ZnP2O6 (space group C2/c, #15) / ML-r²SCAN / static ε_r: 6.9
K3Zn(NO3)Cl4 (space group P212121, #19) / ML-r2SCAN+D4 / static ε_r: 5.52